Output of a DFT surrogate for materials that may not exist (not calculations):

ML-r2SCAN predicts that amorphous SiO$_2$/HfO$_2$ with a mixed-oxide dipole layer (75% Sm, 25% Pr) (remark: a learned potential made the glass; this method failed a lab check; the HfO2 is largely crystalline) has a threshold shift of -0.529 V.

ML-r2SCAN predicts that amorphous SiO$_2$/HfO$_2$ with a mixed-oxide dipole layer (50% Ge, 50% Ce, 3.6×10¹⁴ cations/cm²) (remark: a learned potential made the glass; this method failed a lab check; the HfO2 is largely crystalline) has a threshold shift of -0.404 V.

ML-r2SCAN gives amorphous SiO$_2$/HfO$_2$ with a mixed-oxide dipole layer (50% Sn, 50% Sc, 10.9×10¹⁴ cations/cm²) (remark: a learned potential made the glass; this method failed a lab check; the HfO2 is largely crystalline) a threshold shift of -0.101 V.

ML-r2SCAN gives amorphous SiO$_2$/HfO$_2$ with a mixed-oxide dipole layer (75% Al, 25% V) (remark: a learned potential made the glass; this method failed a lab check; the HfO2 is largely crystalline) a threshold shift of 0.123 V.

ML-r2SCAN predicts that amorphous SiO2/HfO2 with an oxide layer of 75% Ho and 25% Ti (remark: a learned potential made the glass; this method failed a lab check; the HfO2 is largely crystalline) has a threshold shift of -0.246 V.

ML-r2SCAN predicts that amorphous SiO$_2$/HfO$_2$ with a mixed-oxide dipole layer (50% Tb, 50% Y) (remark: a learned potential made the glass; this method failed a lab check; the HfO2 is largely crystalline) has a threshold shift of -0.406 V.

ML-r2SCAN predicts that amorphous SiO$_2$/HfO$_2$ with a mixed-oxide dipole layer (75% Sc, 25% P) (remark: a learned potential made the glass; this method failed a lab check; the HfO2 is largely crystalline) has a threshold shift of -0.200 V.

ML-r2SCAN gives amorphous SiO$_2$/HfO$_2$ with a mixed-oxide dipole layer (75% Ge, 25% C) (remark: a learned potential made the glass; this method failed a lab check; the HfO2 is largely crystalline) a threshold shift of -0.186 V.

ML-r2SCAN predicts that amorphous SiO$_2$/HfO$_2$ with a mixed-oxide dipole layer (50% Ca, 50% Pr) (remark: a learned potential made the glass; this method failed a lab check; the HfO2 is largely crystalline) has a threshold shift of -0.777 V.

ML-r2SCAN gives GeO_x-inserted amorphous SiO$_2$/HfO$_2$ at a cation dose of 3.6×10¹⁴ cm⁻² (remark: a learned potential made the glass; this method failed a lab check; the HfO2 is largely crystalline) a threshold shift of -0.060 V.

ML-r2SCAN gives amorphous SiO$_2$/HfO$_2$ with a mixed-oxide dipole layer (75% Mo, 25% P) (remark: a learned potential made the glass; this method failed a lab check; the HfO2 is largely crystalline) a threshold shift of -0.292 V.

ML-r2SCAN predicts that amorphous SiO$_2$/HfO$_2$ with a mixed-oxide dipole layer (50% Ag, 50% Y, 3.6×10¹⁴ cations/cm²) (remark: a learned potential made the glass; this method failed a lab check; the HfO2 is largely crystalline) has a threshold shift of -0.855 V.